Learned estimates of DFT results for known or invented materials (not first-principles results).

At the ML-r²SCAN level, TiRu₄Si₃ [Im-3m] (remark: without LO-TO splitting) shows a highest zone-center phonon frequency of 336 cm⁻¹.
According to ML-r²SCAN, Li5TaO5 [C2/m] (remark: without LO-TO splitting) has a highest zone-center phonon frequency of 804 cm⁻¹.
At the ML-r²SCAN level, Ca₁₈Ta₂HgO₂₄ [Fmmm] (remark: without LO-TO splitting) shows a highest zone-center phonon frequency of 636 cm⁻¹.
At the ML-r²SCAN level, K₃Bi₂ScS₆ [C2/m] (remark: without LO-TO splitting) shows a highest zone-center phonon frequency of 290 cm⁻¹.
At the ML-r²SCAN+U level, Na4Cu3FeO8 [P-1] (remark: without LO-TO splitting) shows a highest zone-center phonon frequency of 612 cm⁻¹.
According to ML-r²SCAN+U, Sr₂CaZn₃O₆ [P422] (remark: without LO-TO splitting) has a highest zone-center phonon frequency of 636 cm⁻¹.
According to ML-r²SCAN0, Rb3Ba2WTcTiS12 [P3m1] (remark: without LO-TO splitting) has a highest zone-center phonon frequency of 520 cm⁻¹.
At the ML-r²SCAN+rVV10 level, silver difluoride (AgF₂) [Immm] (remark: without LO-TO splitting) shows a highest zone-center phonon frequency of 427 cm⁻¹.
At the ML-r²SCAN+rVV10 level, Sr₃As₃Au₆SeS₁₂ [P-1] (remark: without LO-TO splitting) shows a highest zone-center phonon frequency of 407 cm⁻¹.
According to ML-r²SCAN+rVV10, Ca₅VP₄ [R-3m] (remark: without LO-TO splitting) has a highest zone-center phonon frequency of 325 cm⁻¹.
According to ML-r²SCAN+U, Ba4CrSiRuPbO12 [P21/c] (remark: without LO-TO splitting) has a highest zone-center phonon frequency of 909 cm⁻¹.
At the ML-r²SCAN+rVV10 level, Cs2Sn2S5 [C2/c] (remark: without LO-TO splitting) shows a highest zone-center phonon frequency of 378 cm⁻¹.